# Predictions of a model fitted to DFT for materials that may not exist

Interstitial La in La2OS2 (space group Cmc21) (in the growth that favours it most) was studied in ML-r²SCAN with HSE06 band edges (remark: further charges may be stable), where its formation energy with the Fermi level at midgap equals 1.6 eV.
B on Ge's site in Ag2HgGeTe2Se2 (space group C2) (in the growth that favours it most) was studied in ML-r²SCAN+rVV10 with HSE06 band edges (remark: further charges may be stable), where its formation energy with the Fermi level at midgap equals 1.1 eV.
Zr on Sr's site in BaSrO2 (space group P42/m) (in the growth that favours it most) was studied in ML-r²SCAN+rVV10 with HSE06 band edges (remark: further charges may be stable), where its formation energy with the Fermi level at midgap equals -1.5 eV.
O vacancy in Mg3SrO4 (space group P4/mmm) (in the growth that favours it most) was studied in ML-r²SCAN with HSE06 band edges (remark: further charges may be stable), where its formation energy with the Fermi level at midgap equals -0.5 eV.
Al on Zr's site in Pb3ZrTi2O9 (space group Pmm2) (in the growth that favours it most) was studied in ML-r²SCAN with HSE06 band edges (remark: further charges may be stable), where its formation energy with the Fermi level at midgap equals 0.0 eV.
An indium vacancy in Mg5MnIn2Ag2Se10 (space group C2/m, No. 12) (in the growth limit that most favours this defect) was studied in ML-r²SCAN+rVV10 with HSE06 band edges (remark: further charges may be stable), where its formation energy with the Fermi level at midgap equals 1.1 eV.
A potassium vacancy in K3OsH7 (space group Fmm2, No. 42) (in the growth limit that most favours this defect) was studied in ML-r²SCAN with HSE06 band edges (remark: further charges may be stable), where its formation energy with the Fermi level at midgap equals 1.1 eV.
A bismuth vacancy in Bi2ScAlO6 (space group P2_1/c, No. 14) (in the growth limit that most favours this defect) was studied in ML-r²SCAN with HSE06 band edges (remark: further charges may be stable), where its formation energy with the Fermi level at midgap equals -0.2 eV.
Within ML-r²SCAN+rVV10 with HSE06 band edges, interstitial Al in Mg2Cd3Se5 (space group I-4m2) (in the growth that favours it most) (remark: further charges may be stable) is found to have a formation energy with the Fermi level at midgap of 1.3 eV.
A platinum vacancy in Sr5Pt2O9 (space group P321, No. 150) (in the growth limit that most favours this defect) was studied in ML-r²SCAN with HSE06 band edges (remark: further charges may be stable), where its formation energy with the Fermi level at midgap equals 1.6 eV.
Aluminum incorporated on the zinc sublattice in ordered ZnGeAs0.5P1.5 (space group C2, No. 5) (in the growth limit that most favours this defect) was studied in ML-r²SCAN with HSE06 band edges (remark: further charges may be stable), where its formation energy with the Fermi level at midgap equals 0.5 eV.
Within ML-r²SCAN+rVV10 with HSE06 band edges, fluorine incorporated on the tellurium sublattice in AgCuInGaTe4 (space group I-4, No. 82) (in the growth limit that most favours this defect) (remark: further charges may be stable) is found to have a formation energy with the Fermi level at midgap of 1.9 eV.
Fluorine incorporated on the selenium sublattice in AgCu2PSe4 (space group I-42m, No. 121) (in the growth limit that most favours this defect) was studied in ML-r²SCAN with HSE06 band edges (remark: further charges may be stable), where its formation energy with the Fermi level at midgap equals 1.4 eV.
Within an ML model of the study of a defect (r²SCAN+rVV10, against HSE06's band edges), an interstitial hydrogen atom in BiMgTeI3 (space group P3m1, No. 156) (remark: further charges may be stable) is found to have a mid-gap defect formation energy in the most favourable chemical-potential limit of 1.8 eV.
Within ML-r²SCAN with HSE06 band edges, an interstitial chlorine atom in HfP2O6 (space group Pa-3, No. 205) (in the growth limit that most favours this defect) (remark: further charges may be stable) is found to have a formation energy with the Fermi level at midgap of 1.8 eV.
Lithium incorporated on the magnesium sublattice in olivine-type MgAl2S4 (in the growth limit that most favours this defect) was studied in ML-r²SCAN with HSE06 band edges (remark: further charges may be stable), where its formation energy with the Fermi level at midgap equals -0.1 eV.